Crystal	Space group	Method	Mean interband ε2 from 800 to 2500 nm
Al₄Pt₅Ga	P222	ML-r²SCAN	28.9
Sr₆Th₃OS₂	C2/m	ML-r2SCAN+rVV10	22.3